Properties predicted by machine learning for materials that may not exist (not calculations).

TiZnO3 in Pcca
functional: ML-HSE06
birefringence: 0.096

La4Y3Bi9O24 in Imm2, no. 44
functional: ML-r2SCAN
birefringence: 0.076

Sr3LaMnLuO8 in P-1, no. 2
functional: ML-r²SCAN+U and HSE06
birefringence: 0.043

Ti3H4KF7O in P21, no. 4
functional: ML-r²SCAN and r²SCAN+rVV10
birefringence: 0.166

AgSiNH2S2 in I-42d, no. 122
functional: ML-HSE06
birefringence: 0.055

WTeSe in P-6m2, no. 187
functional: ML-HSE06
birefringence: 1.437

CaTiV3I3O6 in P1, no. 1
functional: ML-HSE06
birefringence: 0.299

calcium metaphosphate in C2/c, no. 15
functional: ML-HSE06
birefringence: 0.032

zinc silicon phosphide in P-4m2, no. 115
functional: ML-HSE06
birefringence: 0.024

cesium hydrogen monofluorophosphate in P-1, no. 2
functional: ML-r2SCAN
birefringence: 0.044

RbMo(SO4)2 in P-3, no. 147
functional: ML-r²SCAN+U and HSE06
birefringence: 0.029

ZnSiHgS4 in P4/nmm
functional: ML-HSE06
birefringence: 0.092

Sr2Mg3O4Br2 in I4/mmm
functional: ML-PBEsol+U
birefringence: 0.031

BaDy2O4 in P-1, no. 2
functional: ML-r²SCANh, of the electrons alone, at long wavelengths
birefringence: 0.034

LiBa4FeW2O12 in P4/mmm, no. 123
functional: ML-r²SCAN+U, of the electrons alone, at long wavelengths
birefringence: 0.036

TeUO3 in Pnma, no. 62
functional: ML-r²SCAN+U and HSE06
birefringence: 0.192